Formula & Theory & Remark & VBM of the first layer relative to the second layer [eV] \\
\hline
GaAs0.0625P0.9375/In0.125Al0.75Ga0.125P on GaP(001) & ML-HSE06 + spin-orbit coupling & this method failed a lab check & 0.41 \\
Al$_{0.125}$Ga$_{0.875}$As$_{0.125}$P$_{0.875}$/Cd$_{0.4375}$Zn$_{0.5625}$S heterojunction (substrate: GaAs(001)) & ML-HSE06 + spin-orbit coupling & this method failed a lab check & 1.13 \\
Al$_{0.75}$In$_{0.25}$As/Si heterojunction (substrate: GaAs$_{0.5625}$P$_{0.4375}$(110)) & ML-HSE06 + spin-orbit coupling & this method failed a lab check & 0.00 \\
Si$_{0.65625}$Ge$_{0.3125}$Sn$_{0.03125}$/AlSb$_{0.1875}$P$_{0.8125}$ heterojunction (substrate: Ge(110)) & ML-HSE06 + spin-orbit coupling & this method failed a lab check & 0.62 \\
Ge$_{0.78125}$Si$_{0.21875}$/Ge$_{0.90625}$Si$_{0.09375}$ heterojunction (substrate: Si$_{0.25}$Ge$_{0.75}$(001)) & ML-HSE06 + spin-orbit coupling & this method failed a lab check & -0.13 \\
InP$_{0.6875}$As$_{0.3125}$/In$_{0.25}$Ga$_{0.75}$As$_{0.75}$Sb$_{0.25}$ heterojunction (substrate: GaAs(110)) & ML-HSE06 + spin-orbit coupling & this method failed a lab check & -0.51 \\
AlSb$_{0.3125}$As$_{0.6875}$/Zn$_{0.4375}$Hg$_{0.5625}$Se heterojunction (substrate: InP(001)) & ML-HSE06 + spin-orbit coupling & this method failed a lab check & 0.37 \\
Ga$_{0.75}$In$_{0.25}$Sb/Mg$_{0.625}$Cd$_{0.375}$Se heterojunction (substrate: GaAs$_{0.5625}$Sb$_{0.4375}$(001)) & ML-HSE06 + spin-orbit coupling & this method failed a lab check & 2.27 \\
In$_{0.1875}$Ga$_{0.8125}$As$_{0.6875}$P$_{0.3125}$/GaP$_{0.6875}$As$_{0.3125}$ heterojunction (substrate: InAs$_{0.4375}$P$_{0.5625}$(110)) & ML-HSE06 + spin-orbit coupling & this method failed a lab check & 0.02 \\
Ga$_{0.625}$In$_{0.375}$As/Ga$_{0.375}$In$_{0.625}$P heterojunction (substrate: In$_{0.625}$Al$_{0.375}$As(001)) & ML-HSE06 + spin-orbit coupling & this method failed a lab check & 0.32 \\
In0.3125Al0.6875As0.3125P0.6875/Al0.625Ga0.375As on In0.125Ga0.875As(001) & ML-HSE06 + spin-orbit coupling & this method failed a lab check & -0.31 \\
Hg$_{0.6875}$Mg$_{0.3125}$Se$_{0.625}$Te$_{0.375}$/Hg$_{0.4375}$Zn$_{0.25}$Mg$_{0.3125}$S$_{0.5}$Se$_{0.5}$ heterojunction (substrate: MgS$_{0.3125}$Te$_{0.6875}$(001)) & ML-HSE06 + spin-orbit coupling & this method failed a lab check & 0.48 \\
Mg$_{0.5}$Cd$_{0.5}$Te/Mg$_{0.3125}$Hg$_{0.6875}$Te heterojunction (substrate: CdTe(001)) & ML-HSE06 + spin-orbit coupling & this method failed a lab check & -0.48 \\
Cd$_{0.4375}$Zn$_{0.5625}$S/GaSb$_{0.625}$As$_{0.375}$ heterojunction (substrate: InAs(001)) & ML-HSE06 + spin-orbit coupling & this method failed a lab check & -1.54 \\
In0.1875Al0.8125N/ZnO on Cd0.0625Zn0.9375O(0001) & ML-HSE06 + spin-orbit coupling & this method failed a lab check & -0.32 \\
Al$_{0.875}$In$_{0.125}$N/Al$_{0.9375}$In$_{0.0625}$N heterojunction (substrate: GaN(10$\bar{1}$0)) & ML-HSE06 + spin-orbit coupling & this method failed a lab check & 0.08 \\
Zn0.4375Cd0.5625S/Cd0.25Mg0.75S on InAs(001) & ML-HSE06 + spin-orbit coupling & this method failed a lab check & 0.59 \\
Cd$_{0.9375}$Mg$_{0.0625}$S$_{0.5}$Te$_{0.5}$/InSb$_{0.375}$P$_{0.625}$ heterojunction (substrate: InAs(001)) & ML-HSE06 + spin-orbit coupling & this method failed a lab check & -0.65 \\
Ga$_{0.75}$Al$_{0.25}$Sb/AlSb$_{0.9375}$As$_{0.0625}$ heterojunction (substrate: InAs(110)) & ML-HSE06 + spin-orbit coupling & this method failed a lab check & 0.37 \\
Ge/Sn$_{0.03125}$Si$_{0.96875}$ heterojunction (substrate: Si(001)) & ML-HSE06 + spin-orbit coupling & this method failed a lab check & 0.93 \\
Hg$_{0.4375}$Zn$_{0.0625}$Cd$_{0.5}$Te/MgS heterojunction (substrate: CdTe(001)) & ML-HSE06 + spin-orbit coupling & this method failed a lab check & 1.72 \\
In$_{0.0625}$Al$_{0.5}$Ga$_{0.4375}$Sb/AlAs heterojunction (substrate: InP(110)) & ML-HSE06 + spin-orbit coupling & this method failed a lab check & 1.19 \\
Ga$_{0.5}$In$_{0.5}$P/Ga$_{0.3125}$Al$_{0.6875}$P heterojunction (substrate: GaAs(001)) & ML-HSE06 + spin-orbit coupling & this method failed a lab check & 0.22 \\
Al$_{0.25}$In$_{0.75}$P/Hg$_{0.5625}$Cd$_{0.4375}$S$_{0.875}$Te$_{0.125}$ heterojunction (substrate: GaAs$_{0.4375}$Sb$_{0.5625}$(110)) & ML-HSE06 + spin-orbit coupling & this method failed a lab check & 0.07 \\
AlSb$_{0.8125}$As$_{0.1875}$/In$_{0.125}$Al$_{0.125}$Ga$_{0.75}$Sb heterojunction (substrate: Al$_{0.375}$Ga$_{0.625}$Sb(001)) & ML-HSE06 + spin-orbit coupling & this method failed a lab check & -0.49 \\
GaN/Mg$_{0.375}$Cd$_{0.0625}$Zn$_{0.5625}$O heterojunction (substrate: ZnO(0001)) & ML-HSE06 + spin-orbit coupling & this method failed a lab check & 0.31 \\
Ga$_{0.125}$In$_{0.875}$As/AlP$_{0.125}$As$_{0.875}$ heterojunction (substrate: GaAs(001)) & ML-HSE06 + spin-orbit coupling & this method failed a lab check & 0.90 \\
In0.1875Ga0.8125As0.25Sb0.75/Al0.8125Ga0.1875As0.3125Sb0.6875 on GaSb(001) & ML-HSE06 + spin-orbit coupling & this method failed a lab check & 0.37 \\
In0.5Al0.1875Ga0.3125As/In0.4375Al0.5625As on InP(001) & ML-HSE06 + spin-orbit coupling & this method failed a lab check & 0.19 \\
AlSb/In$_{0.1875}$Ga$_{0.8125}$As$_{0.5}$Sb$_{0.5}$ heterojunction (substrate: In$_{0.81}$Al$_{0.19}$As(001)) & ML-HSE06 + spin-orbit coupling & this method failed a lab check & -0.11 \\
AlSb$_{0.25}$As$_{0.75}$/InP heterojunction (substrate: InAs(001)) & ML-HSE06 + spin-orbit coupling & this method failed a lab check & 0.25 \\
Ga$_{0.6875}$In$_{0.3125}$As/GaAs heterojunction (substrate: InP(001)) & ML-HSE06 + spin-orbit coupling & this method failed a lab check & -0.10 \\